Values estimated by a neural network for real and hypothetical materials (not simulated directly)

Task: estimate the ML-r2SCAN and r2SCAN+rVV10 result for strontium trisulfide (SrS$_{3}$) in Aea2.
Answer: ε$_{inf}$ 4.97

Q: What does ML-r2SCAN give for Rb$_{3}$BiV$_{2}$O$_{8}$ in P$\bar{3}$m1?
A: The ε$_{inf}$ is 3.47.

Task: estimate the ML-HSE06 result for Na3V5O14 in P-1.
Answer: ε$_{inf}$ 3.87

Task: estimate the ML-HSE06 result for rubidium tungstate (Rb$_{2}$WO$_{4}$) in C2/m.
Answer: ε$_{inf}$ 2.51

Q: What does ML-HSE06 give for Sr6TaNbW4O23 in P-1?
A: The ε$_{inf}$ is 3.54.

Q: What does ML-HSE06 give for BaYKO$_{3}$ in P2$_{1}$/m?
A: The ε$_{inf}$ is 3.29.

Task: estimate the ML-r2SCAN+U and HSE06 result for NdIG (Nd$_{3}$Fe$_{5}$O$_{12}$).
Answer: ε$_{inf}$ 4.69

Task: estimate the ML-HSE06 result for CsCaLa$_{2}$I$_{9}$ in P$\bar{1}$.
Answer: ε$_{inf}$ 3.73